These calculated values have been blurred a little, so none is exact

GeO₂ [P4₂/mnm, No. 136], migration of the Al interstitial, rutile, 3+ charge state / approximate r²SCAN / migration barrier (along [0 0 1]) 0.62 eV
SnO2 [P42/mnm], Ar migration by the interstitial mechanism, rutile, charge 0 / approximate HSE / migration barrier (along [0 0 1]) 0.33 eV
SiO2 [P3221], C migration by the vacancy mechanism, α-quartz, on O's site, paired with a vacancy of O, charge -2 / approximate r²SCAN (remark: The r2SCAN search in the smaller supercell gave a path whose top lies 0.4 eV above this path's highest saddle in that same cell; In r2SCAN a form with the empty site further from the guest, or the host further rearranged, lies up to 0.8 eV below the lowest compact form; The r2SCAN search in 72 sites also met a path whose top is at only about 4.2 eV; The lowest form's or the saddle's largest moves, in the smaller cell and then in HSE06, add up to over 0.8 Å, so HSE06's value is less sure) / migration barrier (along [0 0 1]) 4.34 eV